Estimated by a model fitted to DFT

Within ML-estimated hybrid DFT (HSE06), a Ca–Zn defect pair (Ca_In–Zn_In) in bixbyite indium(III) oxide (Ia-3) is found to have an E_bind (E_F = E_v + E_g/2, positive = bound) of -0.09 eV.
Within surrogate hybrid DFT (HSE06), a C–Nb defect pair (C_Si–Nb_C) in 4H-silicon carbide is found to have an E_bind (C_Si^0 + Nb_C^+2 -> (C_Si-Nb_C)^+2, positive = bound) of 2.11 eV.
Within estimated hybrid DFT (HSE06), Al on Hf's site next to Lu on Zr's site in HfZrO4 (Pc) (an ordered alloy) is found to have an E_bind (Al_Hf^0 + Lu_Zr^0 -> (Al_Hf-Lu_Zr)^0, positive = bound) of 1.21 eV.
An In–Na defect pair (In_Ti–Na_Ti) in anatase titanium dioxide (I41/amd) was studied in surrogate hybrid DFT (HSE06), where its E_bind (In_Ti^0 + Na_Ti^+1 -> (In_Ti-Na_Ti)^+1, positive = bound) equals 0.34 eV.
Within surrogate hybrid DFT (HSE06), a W–Cu defect pair (W_Zr–Cu_i) in baddeleyite (zirconium dioxide) is found to have an E_bind (E_F = E_v + E_g/2, positive = bound) of 0.07 eV.
A C–Mg defect pair (C_B–Mg_B) in h-boron nitride was studied in ML-estimated hybrid DFT (HSE06), where its E_bind (C_B^0 + Mg_B^-1 -> (C_B-Mg_B)^-1, positive = bound) equals 0.66 eV.
Within ML-predicted hybrid DFT (HSE06), As on Al's site next to Si on Al's site in wurtzite AlN (P63mc) is found to have an E_bind (E_F = E_v + E_g/2, positive = bound) of -0.46 eV.
A Si–Ni defect pair (Si_La–Ni_i) in rhombohedral perovskite LAO was studied in surrogate hybrid DFT (HSE06), where its E_bind (Si_La^-1 + Ni_i^0 -> (Si_La-Ni_i)^-1, positive = bound) equals 1.71 eV.
An Ag–Sn defect pair (Ag_Si–Sn_Si) in diamond cubic silicon (Fd-3m) was studied in ML-hybrid DFT (HSE06), where its E_bind (Ag_Si^-1 + Sn_Si^0 -> (Ag_Si-Sn_Si)^-1, positive = bound) equals 0.31 eV.
Ge on Al's site next to Re on Al's site in θ-Al2O3 (C2/m) was studied in estimated hybrid DFT (HSE06), where its E_bind (Ge_Al^+1 + Re_Al^0 -> (Ge_Al-Re_Al)^+1, positive = bound) equals 0.08 eV.
Within ML-hybrid DFT (HSE06), a F–La defect pair (F_As–La_Ga) in CuAu-I ordered InGaAs2 (P-4m2) (an ordered alloy) is found to have an E_bind (F_As^+1 + La_Ga^0 -> (F_As-La_Ga)^+1, positive = bound) of 1.13 eV.
A K–W defect pair (K_Ga–W_Ga) in IGZO (InGaZnO4) (P2/m) (an ordered alloy) was studied in ML-predicted hybrid DFT (HSE06), where its E_bind (K_Ga^-2 + W_Ga^+3 -> (K_Ga-W_Ga)^+1, positive = bound) equals 2.22 eV.
Within ML-predicted hybrid DFT (HSE06), Lu on Hf's site next to Sc on Hf's site in HfO2 (Pca21) is found to have an E_bind (E_F = E_v + E_g/2, positive = bound) of -0.15 eV.
Within ML-hybrid DFT (HSE06), Mg on La's site next to Zr on La's site in hexagonal La2O3 (P-3m1) is found to have an E_bind (n-type limit, E_F = E_c, positive = bound) of 0.19 eV.
A Be–W defect pair (Be_Ga–W_Ga) in β-gallium(III) oxide was studied in ML-predicted hybrid DFT (HSE06), where its E_bind (Be_Ga^-1 + W_Ga^0 -> (Be_Ga-W_Ga)^-1, positive = bound) equals 0.08 eV.
Within surrogate hybrid DFT (HSE06), a Be–Ca defect pair (Be_Ga–Ca_Ga) in zinc blende gallium arsenide is found to have an E_bind (neutral pair from neutral constituents, positive = bound) of 0.1 eV.
Within surrogate hybrid DFT (HSE06), an As–vacancy defect pair (As_O–V_O) in wurtzite zinc oxide (P63mc) is found to have an E_bind (As_O^-1 + V_O^+2 -> (As_O-V_O)^+1, positive = bound) of 1.41 eV.
Within surrogate hybrid DFT (HSE06), a vacancy–F defect pair (V_Cu–F_i) in copper(I) oxide (Cu2O) (Pn-3m) is found to have an E_bind (V_Cu^0 + F_i^0 -> (V_Cu-F_i)^0, positive = bound) of 1.94 eV.
A Lu–Ni defect pair (Lu_Mg–Ni_i) in rock salt magnesium oxide was studied in ML-predicted hybrid DFT (HSE06), where its E_bind (Lu_Mg^+1 + Ni_i^+1 -> (Lu_Mg-Ni_i)^+2, positive = bound) equals -0.47 eV.
Within ML-hybrid DFT (HSE06), Zr on Mo's site next to interstitial C in 2H-MoS2 (P63/mmc) is found to have an E_bind (Zr_Mo^-2 + C_i^+2 -> (Zr_Mo-C_i)^0, positive = bound) of 2.11 eV.
Within ML-hybrid DFT (HSE06), a F–Se defect pair (F_P–Se_P) in zinc blende gallium phosphide is found to have an E_bind (neutral pair from neutral constituents, positive = bound) of 1.06 eV.
C on Be's site next to Si on Be's site in wurtzite BeO (P63mc) was studied in ML-predicted hybrid DFT (HSE06), where its E_bind (neutral pair from neutral constituents, positive = bound) equals 2.09 eV.
A La–vacancy defect pair (La_In–V_P) in zinc blende indium phosphide (F-43m) was studied in ML-hybrid DFT (HSE06), where its E_bind (La_In^0 + V_P^+1 -> (La_In-V_P)^+1, positive = bound) equals 0.5 eV.
O on C's site next to interstitial Cl in C (Fd-3m) was studied in surrogate hybrid DFT (HSE06), where its E_bind (E_F = E_v + E_g/2, positive = bound) equals 4.23 eV.